Sn(100) on AlN(11−20) (wurtzite structure) / ML-r2SCAN+rVV10 (remark: this method failed a lab check) / metal–substrate work of adhesion W_a (not exceeding 2σ_metal) 1.07 J m-2
Mg(0001) deposited on AlF3(11−20) / ML-r2SCAN+rVV10 (remark: this method failed a lab check) / metal–substrate work of adhesion W_a (not exceeding 2σ_metal) 0.298 J m-2
K(110) deposited on tetragonal zirconia-type HfO2(001) / ML-r2SCAN+rVV10 (remark: this method failed a lab check) / metal–substrate work of adhesion W_a (not exceeding 2σ_metal) 0.260 J m-2
RuAl(110) deposited on MoSi2(001) / ML-r2SCAN+rVV10 (remark: this method failed a lab check) / metal–substrate work of adhesion W_a (not exceeding 2σ_metal) 4.20 J m-2
Rh(111) deposited on VC(001) / ML-r2SCAN+rVV10 (remark: this method failed a lab check) / metal–substrate work of adhesion W_a (not exceeding 2σ_metal) 3.63 J m-2
CuZn(110) deposited on NbO(110) / ML-r2SCAN+rVV10 (remark: this method failed a lab check) / metal–substrate work of adhesion W_a (not exceeding 2σ_metal) 2.57 J m-2
La(001) deposited on ScPO4(100) / ML-r2SCAN+rVV10 (remark: this method failed a lab check) / metal–substrate work of adhesion W_a (not exceeding 2σ_metal) 1.08 J m-2
Sr(111) deposited on ZnGa2O4(001) / ML-r2SCAN+rVV10 (remark: this method failed a lab check) / metal–substrate work of adhesion W_a (not exceeding 2σ_metal) 0.94 J m-2
Bi(0001) deposited on Y2SiO5(001) / ML-r2SCAN+rVV10 (remark: this method failed a lab check) / metal–substrate work of adhesion W_a (not exceeding 2σ_metal) 0.416 J m-2
Pd(111) deposited on TaN-terminated ε-TaN-type TaN(11−21) / ML-r2SCAN+rVV10 (remark: this method failed a lab check) / metal–substrate work of adhesion W_a (not exceeding 2σ_metal) 3.67 J m-2
Cd(0001) deposited on quartz-type SiO2(0001) / ML-r2SCAN+rVV10 (remark: this method failed a lab check) / metal–substrate work of adhesion W_a (not exceeding 2σ_metal) 0.252 J m-2
Al3Sc(111) deposited on BaO(110) / ML-r2SCAN+rVV10 (remark: this method failed a lab check) / metal–substrate work of adhesion W_a (not exceeding 2σ_metal) 1.40 J m-2